Machine-learning estimates, not calculations

P63/mmc Ru2B3(10-12) on Fm-3m Yb(111)
functional: ML-estimated r2SCAN+rVV10
work of separation: 3.24 J/m²